Predictions of a model fitted to DFT for known or invented materials (not calculations)

1. Sc₂WO₆ (space group P4₂/mnm): ML-DFT (r2SCAN) ZPVE 70.2 meV atom⁻¹
2. Lu₁₂Mn₃GeS₂₃ (space group C2/m): ML-DFT (r2SCAN) ZPVE 35.1 meV atom⁻¹